None of the values below was calculated or measured; each is a machine-learned estimate of what the named method would yield. Some random noise has been added.

The neutral-state binding energy for the nearest-neighbour pair of the V_As defect and Ta substituting for Ga in GaAs, according to estimated HSE06, is 1.7 eV.
The value we adopt for the estimated HSE06 neutral-state binding energy of a pair of adjacent defects in BAs (F-43m) comprising the Si_As substitutional defect and the Ba_B substitutional defect is 1.61 eV.
For the neutral-state binding energy for N on the O sublattice in the first coordination shell of a single P atom replacing Sr in tetragonal SrTiO3, the estimated HSE06 value is 2.9 eV.
The pair binding energy (energy of the isolated neutral defects minus that of the neutral pair) that estimated HSE06 assigns to Pt substituting for Si and one Ta atom in place of a host Si atom side by side in SiC (F-43m) is about 2.3 eV.
Estimated HSE06 predicts the binding energy (drop in energy from two distant neutral defects to one neutral pair) for a defect pair in bixbyite Sc2O3 with substitutional Se on the O site next to an interstitial Al atom to be about 0.5 eV.
Note on a single Hf atom replacing Sn directly beside one Mn atom in an interstitial position in SnO: defect-pair binding energy (all species neutral, positive for attraction) with estimated HSE06 is 0.01 eV.
With estimated HSE06, the binding energy for a complex of the W interstitial and the O monovacancy at nearest-neighbour separation in orthorhombic Si2N2O (remark: all defects neutral) is 3.4 eV.
The pairwise binding energy that estimated HSE06 assigns to the defect formed when a vacancy left by a missing O atom captures an interstitial Zn atom in bixbyite Sc2O3 (remark: all defects neutral) is about 2.55 eV.
The estimated HSE06 pair binding energy (neutral charge states, negative if unbound) for InGaAs2 (P-4m2) containing Cr at a site normally held by In and the Mo_i defect as nearest neighbours is about 1.69 eV.
